Values estimated by a neural network for real and hypothetical materials (not calculations).

When magnesium-site lithium in zinc-blende MgTe is calculated with ML-r2SCAN+rVV10 with HSE06 band edges (remark: further charges may be stable), the transition level above valence band (0/-1) is 0.79 eV.

We ran ML-r2SCAN+rVV10 on a neutral selenium vacancy in RbPt2Se3 (space group P-3m1, trigonal) (Se-rich) and found that its formation energy is 2.75 eV.

We ran ML-r2SCAN, quasi-harmonic to first order on Al2Ag6Zn3Si2 (space group P-43m) and found that its mean linear thermal expansion at 300 K by r2SCAN is 20.5 10⁻⁶/K.

We ran ML-r²SCAN on a neutral indium vacancy in O2Pt4In3 (space group Cmce, orthorhombic) (In-rich) and found that its formation energy is 2.30 eV.

When melt-quenched amorphous Cr–B (8 at.% Cr and 92 at.% B) is calculated with ML-r²SCAN (remark: a learned potential made the glass), the density is 4.82 g/cm³.

We ran ML-r2SCAN+U on the BHAs2O7 (0 0 1) surface (space group P21/c, monoclinic) (from the bulk band edges) and found that its ionization potential is 9.04 eV.

We ran ML-r2SCAN+rVV10 on the delafossite-structured PtCoO2(01−12)/TiAl(101) interface (remark: this method failed a lab check) and found that its work of separation is 3.79 J/m².

When the InxGa1−xP (x = 0.8125)/GaAs1−xSbx (x = 0.6875) interface, pseudomorphic on Ge(001) is calculated with ML-HSE06+SOC (remark: this method failed a lab check), the electron barrier from the first layer into the second is 0.27 eV.

We ran ML-r²SCAN on the a-SiO2/a-HfO2 heterostructure with a ternary oxide interlayer of 75 cation% Sc and 25 cation% Y (remark: a learned potential made the glass; this method failed a lab check; the HfO2 is largely crystalline) and found that its threshold shift is -0.188 V.

When the ζ-Fe2N-structured Mo2C(101)/Tl(0001) interface is calculated with ML-r2SCAN+rVV10 (remark: this method failed a lab check), the work of separation is 1.90 J/m².

When an As2Te3(100) (C2/m)/SiO2(101) (P41212) stack is calculated with ML-r2SCAN+rVV10 with HSE06 band edges, the valence offset (film less substrate) is 3.97 eV.

We ran ML-r²SCAN on K3Hg2Cl2F5 (space group I4/mmm) and found that its predicted band gap is 2.00 eV.

We ran ML-PBEsol on Pt5CuZn3 (space group I4mm) and found that its resistivity at 300 K is 6.0 μΩ cm.

We ran ML-r2SCAN+rVV10 on melt-quenched amorphous AlWCaBOx (Al:W:Ca:B = 41:38:14:7) (remark: a learned potential made the glass) and found that its formation energy is -2.71 eV/atom.

We ran ML-HSE06 on silicon-site aluminum in Ra4MgSi2N6 (space group Fddd, orthorhombic) (remark: further charges may be stable) and found that its transition level above valence band (0/-1) is 0.50 eV.

When Ba2ZnS2F2 (space group P-4m2, tetragonal) is calculated with ML-HSE06, the electronic permittivity is 3.96.

We ran ML-r2SCAN+rVV10 on amorphous Ge50In50 oxide (remark: a learned potential made the glass) and found that its density is 5.66 g/cm³.

When Ti3AlC2 on GaSb(001) is calculated with ML-r2SCAN with HSE06 band edges (remark: this method failed a lab check), the electron barrier is 0.36 eV.

We ran ML-r²SCAN on HfGe2PPdPt (space group I-4m2, tetragonal) and found that its plasma frequency is 3.92 eV.

When a fluorine vacancy in CaYF5 (space group C2/c, monoclinic) (in the growth that favours it most) is calculated with ML-r2SCAN with HSE06 band edges (remark: further charges may be stable), the formation energy with Fermi level in mid gap is -1.77 eV.

We ran ML-r²SCAN on the (101) surface of Ni3PtB2 (space group P-1) and found that its adsorption energy of O by r2SCAN is -0.48 eV.

We ran ML-r²SCAN on BaGeS3 (space group Pnma, orthorhombic) and found that its electronic permittivity is 4.96.

We ran ML-r2SCAN and r2SCAN+rVV10 on PtSbPS4 (space group C2/m) and found that its electronic permittivity is 9.2.

We ran ML-r2SCAN+U on the SrAg2NiF6 (1 0 -1) surface (space group P21/c, monoclinic) (from the bulk band edges) and found that its ionization potential is 6.06 eV.